Machine-learning estimates, not calculations

Formula	Functional	Remark	W_sep [J m-2]
hexagonal C(0001)/MgO(100) stack	ML-estimated r²SCAN+rVV10	this method failed a lab check: work of separation	0.41
Pd(111)/Ta2N(0001) stack	ML-estimated r²SCAN+rVV10	-	5.61
RbNdSe2(0001)/AlSb(111)A stack	ML-estimated r²SCAN+rVV10	-	0.37
In(110)/LaCuO3(01-12) stack	ML-estimated r²SCAN+rVV10	-	3.41
P21212 Pd7Se4(110) on R-3m CsICl2(01-12)	ML-estimated r²SCAN+rVV10	this method failed a lab check: work of separation	0.83
P4/mmm TiAl(001) on Pm-3m ThRh3(111)	ML-estimated r²SCAN+rVV10	-	4.53
TiN(100)/Zr2Si(001) stack	ML-estimated r²SCAN+rVV10	-	3.09
Pca21 ZrO2(100) on Pnma BaBr2(100)	ML-estimated r²SCAN+rVV10	-	0.55
Bi(01-12)/BaBr2(101) stack	ML-estimated r²SCAN+rVV10	this method failed a lab check: work of separation	0.27
WSe2(0001)/SrBi2O4(100) stack	ML-estimated r²SCAN+rVV10	-	0.29
InGaAs2(001) [zincblende (100)]/cubic C(100) stack	ML-estimated r²SCAN+rVV10	-	2.85
MgAu(111)/SrSn(111) stack	ML-estimated r²SCAN+rVV10	-	1.51